Surrogate-model predictions for real and hypothetical materials (not first-principles results)

crystal & symmetry & system & method & remark & result \\
\hline
interface of La0.5Bi0.5Al0.5Sc0.5O3 with SrxPb1−xTiO3 (x = 0.5) grown on Sr0.5Pb0.5Sn0.5Ti0.5O3(001) & - & - & an ML model of a dielectric-dependent hybrid+SOC & this method failed a lab check & VBO (first layer − the second layer) -0.44 eV \\
orthorhombic cobalt oxide (Co2O3) & Pbcn, no. 60 & (010) slab, from the bulk band edges & ML-HSE06 & - & IP 7.80 eV \\
MnBiIr2O6 & C2 & - & ML-r²SCAN, quasi-harmonic to first order & - & α_V/3 at room temperature (r2SCAN) 6.7 ×10⁻⁶ K⁻¹ \\
trigonal HfS2 (0001)/tetragonal CoPt (100) junction & - & - & ML-r²SCAN+rVV10 & this method failed a lab check & work of separation 1.44 J/m² \\
interface of K0.5Na0.5Ta0.75Sb0.25O3 with LaAlxSc1−xO3 (x = 0.5) grown on SrTiO3(001) & - & - & an ML model of a dielectric-dependent hybrid+SOC & this method failed a lab check & CBO (second layer − the first layer) 2.40 eV \\
Dy6Re4C3O4 & Pnma & - & ML-r²SCAN+rVV10 & - & modulus of rigidity 99 GPa \\
orthorhombic Lu4TlV3Ge8O24 & Pmn21, no. 31 & - & ML-G0W0 with spin-orbit coupling & - & predicted VBM–CBM gap 2.58 eV \\
monoclinic CaLaCuGaO5(221) surface & Cm, no. 8 & - & ML-PBEsol & - & IP 5.13 eV \\